All results below come from a machine-learned surrogate that estimates what the named method would give; none is a calculation or measurement. Some random noise has been added.

Property: best-site segregation energy (interface minus semiconductor interior); system: In on the Si sublattice at the junction of Ca and Si(001) (remark: an idealized interface); ML-estimated DFT (r2SCAN) value: -1.69 eV.
The ML-estimated DFT (r2SCAN) prediction for the energy of segregation (dopant at the optimal interface site minus dopant in the semiconductor) of an interstitial Ni atom at an interface site in the Ni2Si (Co2Si type)/Ge(001) stack (remark: an idealized interface) is -1.39 eV.
The ML-estimated DFT (r2SCAN) functional places the solute segregation energy (energy with the dopant at its preferred interface site less that with it in the semiconductor) for the VB (relaxed from COD 2107291)/Ge(001) interface with Ga on a host lattice site (remark: an idealized interface) at -0.78 eV.
Method: ML-estimated DFT (r2SCAN); property: bulk-to-interface segregation energy; structure: RhSi on Si(001) with a single Al atom replacing Si at the interface (remark: an idealized interface); value: about -1.5 eV.
According to ML-estimated DFT (r2SCAN), the best-site segregation energy (interface minus semiconductor interior) for an interstitial Ru atom at the plane of contact between V2B3 and Si(001) (remark: an idealized interface) equals -2.9 eV.
Next is a single Sc interstitial at an interface site in the Y0.8Ta0.2O1.7/SiGe3(001) stack (remark: an idealized interface; a learned potential made the glass), where ML-estimated DFT (r2SCAN) puts the energy of segregation (dopant at the optimal interface site minus dopant in the semiconductor) at -4.0 eV.
With exchange and correlation described by ML-estimated DFT (r2SCAN), the segregation energy (dopant energy at the best interface site minus that inside the semiconductor) for Mg at a site normally held by Si at the junction of WP2 (relaxed from COD 1537273) and Si(111) (remark: an idealized interface) is -3.3 eV.
The ML-estimated DFT (r2SCAN) number for the segregation energy (energy change on moving the dopant from inside the semiconductor to its most stable interface site) of one Ga atom in place of a host Ge atom at the plane of contact between YNi and Ge(110) (remark: an idealized interface) is -0.2 eV.
Our ML-estimated DFT (r2SCAN) estimate of the segregation energy per dopant atom for an interstitial Mo atom in the interfacial region of Ni2Si/SiGe(110) (remark: an idealized interface) is -1.71 eV.
Entry for substitutional Te at the plane of contact between Mg0.8Al0.2O1.1 and Si(001) (remark: an idealized interface; a learned potential made the glass): ML-estimated DFT (r2SCAN) segregation energy = about -0.9 eV.
Note that the ML-estimated DFT (r2SCAN) energy of segregation (dopant at the optimal interface site minus dopant in the semiconductor) for Te on the Si sublattice at the interface of Sr5Ge3 on Si(110) (remark: an idealized interface) is about -2.5 eV.
If ML-estimated DFT (r2SCAN) is used for interstitial Na where Al (fcc) meets Si(111) (remark: an idealized interface), the resulting interfacial segregation energy (energy at the preferred interface site, taking the semiconductor interior as zero) is -2.0 eV.
The predicted segregation energy (dopant energy at the best interface site minus that inside the semiconductor) for the Co_i defect at the interface of Ge(001) with an overlayer of Nb (bcc) (remark: an idealized interface), using ML-estimated DFT (r2SCAN), is -1.91 eV.
Turning to the Er (hcp)/SiGe(001) heterointerface hosting a single Mn interstitial (remark: an idealized interface), the ML-estimated DFT (r2SCAN) energy of segregation (dopant at the optimal interface site minus dopant in the semiconductor) amounts to -1.7 eV.
Estimated segregation energy (best interface site versus semiconductor bulk, negative values favour pile-up) for the Sc3Si5/SiGe(110) heterointerface hosting an extra Ti atom between lattice sites (remark: an idealized interface) (ML-estimated DFT (r2SCAN)): -2.0 eV.
With the ML-estimated DFT (r2SCAN) functional, the dopant segregation energy for F at an interstitial site at the boundary between Si(110) and a film of Pb (remark: an idealized interface) works out to -2.6 eV.
Method: ML-estimated DFT (r2SCAN); property: segregation energy per atom (most stable interface position minus a position inside the semiconductor); structure: the Cr interstitial sitting between the In film and the Ge(110) surface (remark: an idealized interface); value: about -2.7 eV.
Modelling one O atom in an interstitial position at the interface that SiGe(001) forms with Sb (remark: an idealized interface) with ML-estimated DFT (r2SCAN), one finds that the segregation energy (best interface site versus semiconductor bulk, negative values favour pile-up) is -0.49 eV.
